Values estimated by a neural network for known or invented materials (not calculations)

CoEu₂O₅Ra (Immm, #71) was studied in ML-r2SCAN+U, where its reflectivity at the dip wavelength equals 8.4 %.
Within ML-r2SCAN, Au₃GdO₁₂Sc₄ (Im3̄, #204) is found to have a maximum polar LO phonon wavenumber of 676 cm^-1.
Within ML-r2SCAN shifted to the HSE06 gap, CeCu₂Na₂S₄ (C2/m, #12) is found to have a direct absorption onset at α = 1 μm⁻¹ of 1.57 eV.
Ta(110) bonded to Y₂O₃(110) was studied in ML-r2SCAN+rVV10 (remark: this method failed a lab check), where its interfacial work of adhesion (bounded above by 2γ of the metal) equals 1.72 J/m^2.
Ga₀.₅₆₂₅In₀.₄₃₇₅P/Al₀.₇₅In₀.₂₅As (substrate: In₀.₂₅Ga₀.₇₅As(001)) was studied in ML-HSE06 with spin–orbit coupling, where its estimated energy gap of In₀.₂₅Al₀.₇₅As equals 1.95 eV.
Within ML-r2SCAN and HSE06, MnSe₇Y₄ (Cm, #8) is found to have a total IR intensity of 4353 km/mol.
Sc2ZrPdO (R-3) was studied in ML-r2SCAN, where its D(EF) equals 0.70 per eV per atom.
Within ML-r2SCAN, CuGe₆Mn (P4/mmm, #123) is found to have a spin polarization at EF of -7 %.
Within ML-r2SCAN+rVV10 shifted to the HSE06 gap, C₁₈H₁₇ClFNOS (P2₁, #4) is found to have a long-wavelength Δn of 0.210.
Within ML-r2SCAN+rVV10 shifted to the HSE06 gap, BaMn4Cu3Se6S2 (P4/nmm) is found to have a Δn at 589 nm of 0.195.
LaZrPd6 (P4/mmm) was studied in ML-r2SCAN, where its 44 component of the elastic stiffness tensor in Voigt notation equals 67.7 GPa.
Within ML-r2SCAN, HfIrPt (P6₃/mmc, #194) is found to have an absorptive part ε2 of the interband dielectric function averaged from 800 to 2500 nm of 24.2.
Within ML-r2SCAN, CaTlSc2S4 (P2/m) is found to have a √⟨v_F²⟩ of 4.98 ×10⁵ m/s.
Within ML-r2SCAN shifted to the HSE06 gap, CsFeO₈Ti₃ (P1, #1) is found to have a theoretical maximum power conversion efficiency of a 0.5 μm thick solar cell from direct absorption of 0.1 %.
Within ML-r2SCAN+U and HSE06, K2Mn3(P2O7)2 (P-1) is found to have an integrated molar absorption coefficient of the strongest IR band of 2401 km/mol.
Within ML-r2SCAN+U and HSE06, FeMg₂Nb₂O₈ (C2/c, #15) is found to have a centre of the most intense infrared absorption band of 550 cm^-1.
Within ML-r2SCAN+rVV10, Bi(0001) on Li2O(111) (antifluorite structure) is found to have an interfacial spacing d of 2.99 Å.
Al₆MnTe₂ (P6̄2m, #189) was studied in ML-r2SCAN, where its modulus of the electron spin polarization P(EF) equals 1.3 %.
Within ML-r2SCAN, AsBa₂GdO₆ (Fm3̄m, #225) is found to have a magnetic moment per atom of 0.699 Bohr magnetons per atom.
CuRh₆V (Fm3̄m, #225) was studied in ML-r2SCAN, where its D(EF) equals 0.85 per eV per atom.
C10H14CdF4O4 (P-1) was studied in ML-r2SCAN+rVV10 shifted to the HSE06 gap, where its absorption coefficient at 589 nm from direct transitions equals 0.0 per μm.
Within ML-r2SCAN+rVV10, P-3m1 SiTe2(0001) on Pnma TiSi(001) is found to have a work function of SiTe₂ minus that of TiSi of 0.96 eV.
Within ML-r2SCAN, Cu₂PdZn₃Zr₃ (P6̄2m, #189) is found to have an estimated band gap with SOC of 0.00 eV.
Cl₂Cs₂F₄Pb (C2/m, #12) (T = 300 K) was studied in ML-r2SCAN+rVV10, where its median heat-carrier speed equals 1.42 km s⁻¹.
Within ML-HSE06, HoNd₃O₆ (R3̄, #148) (remark: 4f levels left out) is found to have an estimated direct gap Eg^dir of 5.56 eV.
Within ML-r2SCAN+rVV10, melt-quenched amorphous tantalum niobium bismuth oxide (Nb/(Ta+Nb+Bi) = 0.22, Bi/(Ta+Nb+Bi) = 0.15) (remark: a learned potential made the glass) is found to have a mean coordination of the cations of 5.68.
Within ML-r2SCAN, Ag₃Al₃NiSi₄ (R3̄m, #166) is found to have an ε1 at 633 nm of 0.0.
In₂SeTe₂ (Imm2, #44) was studied in ML-r2SCAN+rVV10, where its phonon free energy at 100 K equals 10.7 meV/atom.
Within ML-r2SCAN+rVV10, ZrBi2 (Cmcm) is found to have a spectral width of the indefinite-permittivity range of 0.000 eV.
Within ML-r2SCAN+rVV10, In3Te2S2 (C2/m) is found to have an interband contribution to ε2 at 1.25 eV of 5.67.
Within ML-r2SCAN, Y6Mg5Cu (Cmmm) is found to have an E-modulus of 67 GPa.
Within ML-r2SCAN, Cs3Rb6CaGa2As5 (C2) (at 300 K) is found to have a lattice thermal diffusivity of 0.358 mm²/s.